# Machine-learning estimates for real and hypothetical materials (not simulated directly)

WN on top of GaAs(001) | ML-r2SCAN with HSE06 band edges (remark: this method failed a lab check) | n-type Schottky barrier height 0.54 eV
trigonal Cr₄Ta₈MgC₈ (space group No. 164), (0001) surface plane | ML-PBEsol | specific surface energy 1.61 J m-2
tetragonal TaAs(103)/cubic CuI(110) | ML-r2SCAN+rVV10 (remark: this method failed a lab check) | work of separation 0.53 J m-2
rhombohedral MnCs₄Br₆ (space group No. 167) | ML-HSE06 | high-frequency relative permittivity 2.84